Estimated by a model fitted to DFT

Task: estimate the ML-HSE06 result for scandium interstitial migration in 3C-SiC (+1 charge state).
Answer: migration barrier 2.14 eV

Task: estimate the surrogate r2SCAN result for gallium interstitial migration in diamond-cubic C (neutral).
Answer: migration barrier 2.97 eV

Task: estimate the surrogate r2SCAN result for N migration by the interstitial mechanism in LaAlO3 [R-3c] (rhombohedral, charge +1).
Answer: migration barrier 1.97 eV

Task: estimate the estimated HSE06 result for Cu migration by the vacancy mechanism in Ge [Fd-3m] (diamond-cubic, on Ge's site, paired with a vacancy of Ge, charge +1).
Answer: migration barrier 0.88 eV

Q: What does ML-estimated r2SCAN give for tantalum interstitial migration in ordered ferroelectric HfZrO₄ (+5 charge state)?
A: The migration barrier is 2.46 eV.

Task: estimate the surrogate r2SCAN result for the selenium–vacancy pair moving on the oxygen sublattice in wurtzite ZnO (neutral).
Answer: migration barrier 2.79 eV

Q: What does ML-predicted r2SCAN give for Zr migration by the interstitial mechanism in GaSb [F-43m] (zinc-blende, charge +2)?
A: The migration barrier is 1.58 eV.

Q: What does estimated r2SCAN give for hafnium interstitial migration in zincblende GaP (neutral)?
A: The migration barrier is 1.45 eV.

Task: estimate the ML-r2SCAN result for the manganese–vacancy pair moving on the silicon sublattice in fluorite-type NiSi₂.
Answer: migration barrier 1.82 eV

Q: What does ML-r2SCAN give for copper interstitial migration in α-quartz SiO₂ (+2 charge state)?
A: The migration barrier is 0.15 eV.

Task: estimate the estimated r2SCAN result for nitrogen interstitial migration in β-Ga₂O₃ (-1 charge state).
Answer: migration barrier 1.3 eV

Q: What does surrogate r2SCAN give for Hf migration by the interstitial mechanism in TiO2 [P42/mnm] (rutile, charge +2)?
A: The migration barrier is 1.83 eV.

Q: What does ML-estimated r2SCAN give for tantalum interstitial migration in wurtzite GaN (neutral)?
A: The migration barrier is 1.56 eV.

Task: estimate the estimated HSE06 result for the nickel–vacancy pair moving on the aluminum sublattice in θ-Al₂O₃ (-2 charge state).
Answer: migration barrier 2.89 eV

Q: What does ML-estimated r2SCAN give for iron interstitial migration in ordered zincblende InGaAs₂ (neutral)?
A: The migration barrier is 0.34 eV.

Task: estimate the estimated r2SCAN result for Mo migration by the vacancy mechanism in Ag [Fm-3m] (fcc, on Ag's site, paired with a vacancy of Ag).
Answer: migration barrier 0.72 eV